# Properties predicted by machine learning for possibly hypothetical materials

| Formula | Symmetry | Method | Remark | Result |
|---|---|---|---|---|
| Se-Ge-Te glass (29 at.% Ge and 25 at.% Te, balance Se) | - | ML-r²SCAN+rVV10 | a learned potential made the glass | E 16.9 GPa |
| Sr2ZnBiAs | P21/m | ML-HSE | - | predicted electronic band gap 0.71 eV |
| AgMgTe2 | Pnma | ML-r²SCAN+rVV10 | without LO-TO splitting | highest Γ-point phonon frequency 244 cm⁻¹ |
| (Zr₀.₈₉Hf₀.₁₁)O₂ glass | - | ML-r²SCAN with HSE06's shift | a learned potential made the glass; this method failed a lab check | predicted Tauc bandgap Eg 5.07 eV |
| monoclinic Ba₃Nb₂SO₇ | C2/m, monoclinic | ML-r²SCAN | - | r2SCAN electronic dielectric constant 4.58 |
| monoclinic Ba₉Ra₂V₂PbO₁₇ | P2₁/c, monoclinic | ML-r²SCAN+rVV10 | - | predicted electronic band gap 2.08 eV |
| tetragonal CsK₂CoO₂ | I4/mmm, tetragonal | ML-r²SCAN | - | predicted electronic band gap 1.21 eV |
| orthorhombic FeAg₂F₇ | Pbam, orthorhombic | ML-HSE | - | predicted electronic band gap 2.03 eV |
| S-Ga-As glass (32 at.% Ga and 20 at.% As, balance S) | - | ML-r²SCAN with HSE06's shift | a learned potential made the glass; this method failed a lab check | predicted Tauc bandgap Eg 1.94 eV |
| cubic SrF₂ (111) on cubic La (100) | - | ML-r²SCAN+rVV10 | this method failed a lab check | separation work 0.70 J/m^2 |
| hexagonal Pb(SeH)I | P6₃mc, hexagonal | ML-r²SCAN+rVV10 | - | enthalpy of formation -0.42 eV/atom |
| tetragonal YPd₄Cu₇ | I4̄2m, tetragonal | ML-r²SCAN | - | unscreened plasma frequency 4.16 eV |
| orthorhombic Ca₅Zn₂S₆ | Pbam, orthorhombic | ML-r²SCAN | - | predicted electronic band gap 1.23 eV |
| rhombohedral K₂CsAu₄(0001) surface | R3̄m, rhombohedral | ML-r²SCAN+rVV10 | - | work function 1.88 eV |
| 1L-GaSe/Sn (100) | - | ML-r²SCAN+rVV10 with HSE06 band edges | this method failed a lab check | Ec − EF at the interface 0.86 eV |
| tetragonal Sr₂RuO₅ | P4/mmm, tetragonal | ML-r²SCAN | without LO-TO splitting | highest Γ-point phonon frequency 772 cm⁻¹ |